Estimates for ideal, clean interfaces

Formula; Functional; Remark; Work of separation (WoS) [J/m^2]
ZrSi2-type HfGe2 (001)/hexagonal WC (11-20) stack; estimated r²SCAN+rVV10; -; 3.3
P-3m1 HfS2(0001) on I4/mmm Rb2HgO2(101); estimated r²SCAN+rVV10; -; 0.2
cubic TaIr3 (111)/orthorhombic Si2N2O (100) stack; estimated r²SCAN+rVV10; this method failed a lab check: work of separation; 3.2
Cmce Ba2PdF6(100) on Imma Zn2SnO4(001) [spinel (100)]; estimated r²SCAN+rVV10; -; 1.1